* CaNdFeTaO6 in P1: ML-HSE06, on the structure from r2SCAN+U electronic contribution to the dielectric constant 4.3
* LiCu3TiS4 in P-43m: ML-DFT-r2SCAN electronic contribution to the dielectric constant 6.1
* Eu3WO6(BO3) in P63: ML-DFT-r2SCAN ε∞ (r2SCAN) 4.6
* LaNb9B2O27 in P21/m: ML-DFT-HSE06 electronic contribution to the dielectric constant 4.7
* RaH2 in Cm: ML-DFT-r2SCAN electronic contribution to the dielectric constant 3.9
* Mn3As2P4O15 in P21: ML-r2SCAN+U and HSE06 electronic contribution to the dielectric constant 2.8
* calcium metastannate (CaSnO3) in C2/c: ML-DFT-HSE06 electronic contribution to the dielectric constant 3.5
* NaSnCl3 in R3c: ML-DFT-r2SCAN electronic contribution to the dielectric constant 3.3
* BaNiMg3O8 in R-3m: ML-r2SCAN+U and HSE06 electronic contribution to the dielectric constant 4.0
* KSbWO6 in C2/m: ML-DFT-r2SCAN ε∞ (r2SCAN) 3.5
* SrGe2O3S2 in P21/c: ML-DFT-r2SCAN ε∞ (r2SCAN) 3.7
* SrZnHf2N4 in Cmcm: ML-DFT-r2SCAN electronic contribution to the dielectric constant 8.0
* Bi6CoO8(SeO4)2 in C2: ML-DFT-HSE06 electronic contribution to the dielectric constant 4.5
* HgZn6O7 in R3: ML-DFT-r2SCAN ε∞ (r2SCAN) 5.4
* Li6SeS3 in R-3: ML-DFT-HSE06 electronic contribution to the dielectric constant 4.0
* Sr2Y7Al2BiO18 in Cmc21: ML-DFT-r2SCAN ε∞ (r2SCAN) 3.9
* MgGa2GeN4 in Pc: ML-DFT-r2SCAN ε∞ (r2SCAN) 5.1
* V2As24O41 in P222: ML-HSE06, on the structure from r2SCAN electronic contribution to the dielectric constant 4.2
* AlWO3(OH)3 in P63: ML-r2SCAN+U and HSE06 electronic contribution to the dielectric constant 3.0
* RbYS2 in R-3m: ML-r2SCAN and r2SCAN+rVV10 electronic contribution to the dielectric constant 4.4
* ZnGaON in P3m1: ML-DFT-r2SCAN electronic contribution to the dielectric constant 4.9
* Rb2Al2As2O7 in P-3m1: ML-r2SCAN and HSE06 electronic contribution to the dielectric constant 2.6
* CdGe5Te6 in P3m1: ML-DFT-r2SCAN ε∞ (r2SCAN) 30
* Y3VO6 in R-3: ML-PBEsol+U electronic contribution to the dielectric constant 4.3
* MgHfNi2Bi2 in I-42d: ML-DFT-r2SCAN electronic contribution to the dielectric constant 25
* CaMgZn3Si5As10 in Pmmm: ML-r2SCANh electronic contribution to the dielectric constant 10
* LaYScAlO6 in Pc: ML-DFT-HSE06 electronic contribution to the dielectric constant 4.1
* In2SbP in I-42d: ML-DFT-r2SCAN electronic contribution to the dielectric constant 13
* Hf4ZrGaBiSb4Pd6 in I-42m: ML-DFT-r2SCAN ε∞ (r2SCAN) 18
* Co(SO4)F in C2/c: ML-DFT-HSE06 electronic contribution to the dielectric constant 3.7
* Ba3SrZr4Al8O24 in P-1: ML-DFT-r2SCAN electronic contribution to the dielectric constant 3.3
* Ca3Lu4O9 in R3: ML-DFT-HSE06 electronic contribution to the dielectric constant 3.5